Estimates, from a fitted model

Columns: ML-estimated room-temperature thermal conductivity [W/(m K)]; ML-estimated formation enthalpy [eV atom⁻¹]; ML-estimated compression modulus [GPa]
TlBiAs2Se6 | 0.51 -0.23 30.2
Bi2Te0.58Se2.42 | 0.98 -0.27 41.8
Sr2CaMnTa2O9 | 1.69 -3.19 144
KCeZnSe3 (Cmcm, orthorhombic) | 1.17 -1.64 27.5
Ba4GdB3O10 | 1.52 -3.20 82
ZnH12Se0.7Si0.3O10 | 1.16 -1.17 25.4
In3Fe5O12 | 8.3 -1.77 182
VCr2Te4 (P-3m1) | 1.74 -0.43 44.5
CoAl1.977Cr0.023O4 | 8.5 -2.89 218
TlBiO2 | 1.86 -1.04 27.7
In2Hg | 47.0 -0.06 43.3
Sn2InTe5Bi | 0.464 -0.31 34.2
TmScO3 | 2.92 -3.94 176
SrAsBrO3 (P21/c, monoclinic) | 1.74 -2.21 54
Ho3Ta7O22 | 2.31 -3.35 168
GeLi2Na6Sb2Se9 | 0.55 -0.92 24.5
Sr5Mn3 | 1.70 0.07 20.3
ZrFeSb | 9.2 -0.59 118
Al2GeO5 | 8.5 -2.93 155
Ga4MnSe7 | 1.82 -0.78 42.6
Ho1.96Ni0.04O3 | 7.1 -3.88 154
YCoSb | 2.45 -0.76 98
Zr3Se4Cl | 3.19 -1.64 53
CsPSe3 | 0.78 -0.71 10.9
SrZr2C2Se3N4 | 2.99 -1.00 38.8
Mn0.72Zn0.28TiO3 | 2.70 -2.81 175
Hf2SnS6 (C2/m, monoclinic) | 4.33 -1.36 37.2
Mg3Ga2Si3O12 | 3.99 -2.97 163
Sc0.15Al0.85N | 7.7 -1.69 184
Ca2RuS4 | 1.91 -1.44 65
Ga2Sr5Sb6 | 1.09 -0.90 40.0
Mg0.95Zn0.05O | 17.4 -3.07 163